Task: estimate the ML-r2SCAN+rVV10 result for F-43m SiC(110) on Fd-3m YNi2(110) (remark: this method failed a lab check).
Answer: work per unit area to separate the interface into two free surfaces 3.72 J/m²

Task: estimate the ML-r2SCAN+rVV10 result for cubic SrTiO<sub>3</sub>(110) on top of monoclinic As<sub>2</sub>Te<sub>3</sub>(100) (remark: this method failed a lab check).
Answer: work per unit area to separate the interface into two free surfaces 0.30 J/m²

Task: estimate the ML-r2SCAN+rVV10 result for orthorhombic MoO<sub>3</sub>(100) on top of tetragonal AgGaSe<sub>2</sub>(110), fit 2 (remark: this method failed a lab check).
Answer: work per unit area to separate the interface into two free surfaces 0.24 J/m²

Q: What does ML-r2SCAN+rVV10 give for cubic NiAl(110) on top of tetragonal CdAs<sub>2</sub>(110) (remark: this method failed a lab check)?
A: The work per unit area to separate the interface into two free surfaces is 1.31 J/m².

Task: estimate the ML-r2SCAN+rVV10 result for tetragonal TaO<sub>2</sub>(100) on top of tetragonal Bi<sub>2</sub>O<sub>2</sub>Se(103) (remark: this method failed a lab check).
Answer: work per unit area to separate the interface into two free surfaces 1.19 J/m²

Task: estimate the ML-r2SCAN+rVV10 result for cubic LaRh<sub>2</sub>(111) on top of rhombohedral Al<sub>2</sub>O<sub>3</sub>(0001) (remark: this method failed a lab check).
Answer: work per unit area to separate the interface into two free surfaces 2.46 J/m²

Task: estimate the ML-r2SCAN+rVV10 result for hexagonal TaS<sub>2</sub>(0001) on top of cubic La<sub>2</sub>O<sub>3</sub>(110) (remark: this method failed a lab check).
Answer: work per unit area to separate the interface into two free surfaces 0.54 J/m²

Task: estimate the ML-r2SCAN+rVV10 result for cubic Ca<sub>2</sub>Ta<sub>2</sub>O<sub>7</sub>(110) on top of tetragonal Ca<sub>3</sub>BN<sub>3</sub>(110) (remark: this method failed a lab check).
Answer: work per unit area to separate the interface into two free surfaces 1.27 J/m²